Source of all values: a machine-learned model estimating the named method's output, not calculations or measurements. Some random noise has been added.

Within ML-r2SCAN, the segregation energy (energy change on moving the dopant from inside the semiconductor to its most stable interface site) for the Pd_i defect placed at the GdSi2 (ThSi2 type)-on-Si(110) interface (remark: an idealized interface) comes to -2.54 eV.
The table lists the ML-r2SCAN minimum segregation energy (interface minus semiconductor interior, at the most favourable site) for an extra Ru atom between lattice sites placed at the VSi2-on-SiGe(001) interface (remark: an idealized interface) as -2.9 eV.
For the C_i defect in the interfacial region of ScSi/Si(111) (remark: an idealized interface), we find the ML-r2SCAN segregation energy (minimum dopant energy over interface sites minus its energy within the semiconductor) to be about -3.3 eV.
Checked the ML-r2SCAN dopant segregation energy for a single C interstitial located at the Ge(001)/YPt2 (relaxed from COD 2310882) boundary (remark: an idealized interface) and got -2.2 eV.
In the case of the Hf interstitial at the Ge(001) face beneath a layer of VRh (remark: an idealized interface), the minimum segregation energy (interface minus semiconductor interior, at the most favourable site) from ML-r2SCAN is -3.5 eV.
Question: For a single Ni interstitial in the interfacial region of amorphous Ga0.7La0.3O1.5/Si(001) (remark: an idealized interface; a learned potential made the glass), what is the segregation energy (energy change on moving the dopant from inside the semiconductor to its most stable interface site) in ML-r2SCAN? Answer: 0.1 eV.
Based on ML-r2SCAN, the minimum segregation energy (interface minus semiconductor interior, at the most favourable site) for an interstitial O atom at the junction of SrGe and Si(110) (remark: an idealized interface) is estimated at -1.9 eV.
The predicted energy of segregation (dopant at the optimal interface site minus dopant in the semiconductor) for a substitutional Be atom at the plane of contact between Ni2Si and SiGe(110) (remark: an idealized interface), using ML-r2SCAN, is -1.3 eV.
In the ML-r2SCAN description of the amorphous Ba0.8La0.2O1.1/Si(001) interface with N substituting for Si (remark: an idealized interface; a learned potential made the glass), the dopant segregation energy (best interface site relative to the semiconductor interior, negative if the interface is preferred) is -2.2 eV.
The ML-r2SCAN functional places the minimum segregation energy (interface minus semiconductor interior, at the most favourable site) for interstitial Pd at an interface site in the amorphous SnO2/Si(001) stack (remark: an idealized interface; a learned potential made the glass) at -0.3 eV.
Within the ML-r2SCAN approximation, the segregation energy per atom (most stable interface position minus a position inside the semiconductor) for interstitial F sitting between the Nb film and the Si(001) surface (remark: an idealized interface) takes the value -1.3 eV.
ML-r2SCAN predicts the segregation energy for Si on the Ge sublattice at the boundary between Ge(110) and a film of Er3Si5 (remark: an idealized interface) to be -0.2 eV.
Evaluating the best-site segregation energy (interface minus semiconductor interior) for the C_Si substitutional defect sitting between the NbIr film and the Si(001) surface (remark: an idealized interface) with ML-r2SCAN gives about -1.8 eV.
Checked the ML-r2SCAN bulk-to-interface segregation energy for interstitial Ag at an interface site in the Y3Si5 (AlB2 type with ordered vacancies)/Ge(110) stack (remark: an idealized interface) and got -2.7 eV.
The ML-r2SCAN value of the dopant segregation energy (positive if the dopant prefers the semiconductor interior to every interface site) for WNi4 on Si(001) with Be on the Si sublattice at the interface (remark: an idealized interface) is -1.59 eV.
The ML-r2SCAN result for the segregation energy per dopant atom of Zr2Si on Ge(111) with a single Si atom replacing Ge at the interface (remark: an idealized interface) is -0.60 eV.
